Approximate values from a learned model for known or invented materials (not calculations).

We ran ML-r2SCAN meta-GGA on Pr$_{3}$CrWO$_{6}$S$_{3}$ (#4) and found that its hole mass is 3.6 m_e.